formula & symmetry & system & theory & remark & result \\
\hline
orthorhombic Li2PtO2 & Immm & V_Li^{×}, Li-rich & ML-DFT (r2SCAN) & - & formation energy 2.96 eV \\
Ge23As29Se20S28 glass & - & - & ML-DFT (r2SCAN) & a learned potential made the glass & total dielectric constant (electronic + ionic) 10.1 \\
rhombohedral Zr2Ti3Ir & R-3m & - & ML-DFT (r2SCAN) & - & estimated electronic band gap 0.00 eV \\
Pt3Au–amorphous HfO2 interface, with 4.5 interfacial O atoms per nm² & - & - & ML-DFT (r2SCAN) & a learned potential made the glass & unrelaxed work of separation 2.20 J m-2 \\
amorphous Fe69Al25Ge6 oxide & - & - & ML-r2SCAN+rVV10 & a learned potential made the glass & Young's modulus of elasticity 111 GPa \\
amorphous Sc0.7Si0.3O1.41N0.16 on GaN & - & - & ML-r2SCAN with hybrid band edges & a learned potential made the glass; this method failed a lab check & conduction band offset (CBO, Sc0.7Si0.3O1.41N0.16 relative to GaN) 2.29 eV \\
orthorhombic Ba3Ca4Sn4 & Immm & - & ML-hybrid DFT (HSE06) & - & estimated electronic band gap 0.06 eV \\
triclinic RbOsH2Cl8 & P-1 & - & ML-r2SCAN+rVV10 & - & effective mass of a hole (m*h) 6.4 m0 \\
Al2CTe & I-42d & - & ML-DFT (r2SCAN) & without LO-TO splitting & highest phonon wavenumber at q = 0 (without LO–TO splitting) 708 cm^-1 \\
non-crystalline Co44Cr21Al6B29 & - & - & ML-DFT (r2SCAN) & a learned potential made the glass & formation energy 0.00 eV atom⁻¹ \\
TiZn2/AlGaN2(10-10) & - & - & ML-DFT (r2SCAN) & - & γ_int 0.34 J m-2 \\
Ca3VN3 & Cmcm & at 300 K & ML-DFT (r2SCAN) & - & lattice thermal conductivity κl in the absence of isotopic disorder 8.0 W/m·K \\
orthorhombic Mn4GaB2 & Cmcm & - & ML-DFT (r2SCAN) & - & bulk resistivity at room temperature 49 μΩ-cm \\
monoclinic CeBi3S6 & P21/m & (001) face & ML-DFT (r2SCAN) & - & E_vac − E_VBM 4.74 eV \\
tetragonal K8OsTa7O23N & P4mm & V_O^{×}, O-rich & ML-DFT (r2SCAN) & - & formation energy 4.21 eV \\
orthorhombic H3TiN4 & Cmmm & - & ML-DFT (r2SCAN) & - & E_form -0.45 eV atom⁻¹ \\